Surrogate-model predictions for materials that may not exist (not calculations).

At the ML-r2SCAN level, the triclinic C₁₃H₁₇NO₂Se (010) surface (P-1) shows a specific surface energy of 0.04 J/m^2.

According to ML-r²SCAN+rVV10, the cubic ZnHgRb₂F₆ (111) surface (Fm-3m) has a specific surface energy of 0.60 J/m^2.

According to ML-r2SCAN, the monoclinic Ba₅Ge₂N₆ (11-1) surface (C2/m) has a specific surface energy of 0.57 J/m^2.

At the ML-r²SCAN+rVV10 level, the (110) surface of Sr3Sb2O (Cmcm) shows a specific surface energy of 0.69 J/m^2.

According to ML-r2SCAN, the orthorhombic RuFe₄Si₅ (001) surface (Imma) has a specific surface energy of 2.01 J/m^2.

At the ML-r2SCAN level, the monoclinic Mn₂Sr₃N₂ (100) surface (P2₁/m) shows a specific surface energy of 0.62 J/m^2.

According to ML-r2SCAN, the (010) surface of Zn2AlO2N (Cmc21) has a specific surface energy of 1.42 J/m^2.

At the ML-r2SCAN level, the (51-1) surface of La8PtZn2 (C2/m) shows a specific surface energy of 0.81 J/m^2.